Machine-learning estimates, not calculations

film of P6/mmm LaGa₂(10-11) on I4/mcm SrS₂(112) by ML-r2SCAN+rVV10 (remark: this method failed a lab check: work of separation) → work of separation 1.51 J/m²
film of Fm-3m NiSi₂(110) on R-3m Cs₂O(10-14) by ML-r2SCAN+rVV10 (remark: this method failed a lab check: work of separation) → work of separation 0.62 J/m²
film of P2₁3 CoSi(110) on Pm-3m PrHg(110) by ML-r2SCAN+rVV10 → work of separation 2.44 J/m²
film of Fm-3m Rb₂Se(111) on R-3m MgB₉N(0001) by ML-r2SCAN+rVV10 → work of separation 0.77 J/m²
film of P6₃/mmc Zr₂InN(0001) on Pm-3m LuPd(110) by ML-r2SCAN+rVV10 → work of separation 3.02 J/m²
Pmmn Cu3Sn(100) on Fd-3m ScNi2(111) by ML-r2SCAN+rVV10 → work of separation 3.49 J/m²
film of Fm-3m Ir(111) on P4₂/mnm MoO₂(100) by ML-r2SCAN+rVV10 → work of separation 2.23 J/m²
film of I4/mmm TiH₂(112) on Pnma NdRhO₃(100) by ML-r2SCAN+rVV10 (remark: this method failed a lab check: work of separation) → work of separation 3.55 J/m²
film of Pnma IrSi(010) on Pnnm InS(101) by ML-r2SCAN+rVV10 (remark: this method failed a lab check: work of separation) → work of separation 1.48 J/m²
film of Fm-3m NbN(100) on Cmc2₁ K₂Se₃(110) by ML-r2SCAN+rVV10 (remark: this method failed a lab check: work of separation) → work of separation 0.67 J/m²
film of Cmcm NiB(111) on Cmcm BaPd(010) by ML-r2SCAN+rVV10 → work of separation 1.52 J/m²
film of Pnma Ni₂Ge(100) on Fm-3m Cu(100) by ML-r2SCAN+rVV10 → work of separation 2.82 J/m²
film of Fm-3m TiN(100) on I4/mmm Sr₄As₂O(001) by ML-r2SCAN+rVV10 (remark: this method failed a lab check: work of separation) → work of separation 0.69 J/m²
film of P6₃/mmc Ti₂AlN(0001) on Fm-3m LaH₂(111) by ML-r2SCAN+rVV10 → work of separation 2.17 J/m²
film of P6/mmm LaZn₅(10-10) on R-3m KSmS₂(0001) by ML-r2SCAN+rVV10 (remark: this method failed a lab check: work of separation) → work of separation 0.38 J/m²
Tl(0001)/HfO₂(−111) (baddeleyite structure) stack by ML-r2SCAN+rVV10 (remark: this method failed a lab check: a work of adhesion's change between two substrates) → work of separation 0.54 J/m²